Rough figures, taken from calculations and perturbed at random.

Turning to a film of NbB on GaP (001) (remark: this method failed its lab check), the approximate r2SCAN with HSE06 band edges p-type Schottky barrier height amounts to about 1.2 eV.
The approximate r2SCAN+rVV10 with HSE06 band edges number for the p-type Schottky barrier height of ML antimonene contacted by NbS2 (remark: this method failed a lab check: a barrier's change between two contacts, against spectra) is about 0.23 eV.
According to approximate r2SCAN with HSE06 band edges, the p-type Schottky barrier height for a film of ScGa on 4H-SiC (000-1) (remark: this method failed its lab check) equals 2.1 eV.
[approximate r2SCAN+rVV10 with HSE06 band edges] The p-type Schottky barrier height for the MoO2 (101) [P42/mnm]/Si2N2O (100) [Cmc21] interface (remark: this method failed a lab check: a barrier's change between two metals on one substrate) is 2.87 eV.
The table lists the approximate r2SCAN with HSE06 band edges p-type Schottky barrier height for a film of Tm on ZnS (110) (remark: this method failed a lab check: a barrier's change between two contacts on one III–V crystal; this method failed a lab check: a barrier's change between two nitrides or other such compounds on Si or Ge; 4f levels left out) as about 2.22 eV.
The approximate r2SCAN with HSE06 band edges result for the p-type Schottky barrier height of a film of V2C on GaAs (001) (remark: this method failed its lab check) is 0.19 eV.
The approximate r2SCAN with HSE06 band edges data give the p-type Schottky barrier height for a film of Ti2Ga3 on β-Ga2O3 (100) (remark: this method failed its lab check) as about 4.0 eV.
We report the approximate r2SCAN with HSE06 band edges p-type Schottky barrier height for a film of PdSi on ZnS (001) (remark: this method failed a lab check: a barrier's change between two contacts on one III–V crystal; this method failed a lab check: a barrier's change between two nitrides or other such compounds on Si or Ge) as about 1.4 eV.
Within the approximate r2SCAN with HSE06 band edges approximation, the p-type Schottky barrier height for a film of HfNi2Ga on SiGe (110) (remark: this method failed its lab check) takes the value 0.50 eV.
Method: approximate r2SCAN with hybrid band edges; property: valence band offset (barrier for holes); structure: a-Lu0.8Hf0.2O1.6 on ML WS2 (remark: a learned potential made the glass; this method failed its lab check); value: about 1.10 eV.
Going by approximate r2SCAN with HSE06 band edges, the p-type Schottky barrier height for a film of RuO2 on AlGaN2 (10-10) (remark: this method failed its lab check) should be about 1.4 eV.
